# Surrogate-model predictions (not first-principles results)

When the (411) surface of CuTiF6 (copper(II) hexafluorotitanate) (I4/mmm) (from the bulk band edges) is calculated with ML-DFT (r2SCAN), the VBM depth below vacuum is 8.31 eV.
We ran ML-r2SCAN+rVV10 on the (011) surface of Na4Mg6NbF21 (P-1) and found that its surface energy γ is 0.63 J/m².
We ran ML-DFT (r2SCAN) on the V_In (q = 0) defect in NIr2In9 (P6/mmm) (indium chemical potential at its upper limit) and found that its defect formation enthalpy ΔHf is 0.57 eV.
We ran ML-DFT (r2SCAN) on KRaDyWO6 (F-43m) and found that its effective mass of electrons is 0.74 m_0.
We ran ML-r2SCAN+U on YCoB2O6 (P2_1/c) and found that its formation energy is -2.67 eV per atom.
When the As_i defect in RaMg2As2 (P-3m1) is calculated with ML-r2SCAN+rVV10 with HSE06 band edges (remark: further charges may be stable), the charge-state transition level (−/0) referenced to the VBM is 1.11 eV.
When hexagonal Al5C3N(0001) on cubic AlSb(110), lattice match 2 is calculated with ML-r2SCAN+rVV10 with HSE06 band edges, the VBO (Al5C3N relative to AlSb) is -0.87 eV.
When the YNiRhSi2 (112) surface (P4/nmm) is calculated with ML-RPBE, the ΔE_H (RPBE) is -0.57 eV.
When HfIr3/InAs(110) is calculated with ML-DFT (r2SCAN), the γ_int is 0.96 J/m².
When the Pb_P defect in CdGeSbP (Cc) is calculated with an ML model of the study of a defect (r2SCAN+rVV10, against HSE06's band edges, with one trapped carrier's self-interaction removed) (remark: further charges may be stable), the ΔHf of the defect at EF = E_VBM + Eg/2 in its most favorable growth limit is 1.28 eV.
When the S-terminated Ti2SC(0001)–Ce(001) interface is calculated with ML-r2SCAN+rVV10 (remark: this method failed a lab check), the interfacial cleavage energy is 3.00 J/m².
When Ta7Ga14BPd2W8 (C2) is calculated with ML-DFT (r2SCAN), the formation energy is -0.23 eV per atom.